Learned estimates of DFT results for real and hypothetical materials

ML-r2SCAN+rVV10 predicts that a Cu(001) coating on Si3N4(10−10) (α-silicon nitride structure) (remark: this method failed a lab check) has an ideal work of separation (W_sep) of 2.1 J m-2.
ML-r2SCAN meta-GGA predicts that trigonal CrCo4Sb15Rh14 (P3) has an estimated electronic band gap of 0.0 eV.
ML-GGA-PBEsol predicts that a trigonal Ca3Au2Sb(01-12) slab (P-3m1) has an E_vac − E_F of 3.1 eV.
ML-r2SCAN with HSE06 band edges predicts that the interface between Au5Sn and AlN(10-10) (remark: this method failed a lab check) has an E_c − E_F at the interface of 2.8 eV.
ML-r2SCAN meta-GGA predicts that monoclinic Ni3Ir2Ru6Pt6 (P2/m) has an elastic shear modulus of 139 GPa.
ML-HSE06 hybrid DFT predicts that MgCoSi2O6 (R3m) has an estimated electronic band gap of 4.6 eV.
ML-r2SCAN meta-GGA gives monoclinic Sr2RuAl2 (C2/m) an estimated electronic band gap of 0.0 eV.
ML-r2SCAN meta-GGA gives Sr2CaIrO6 (P21/c) an average electron effective mass of 1.3 mₑ.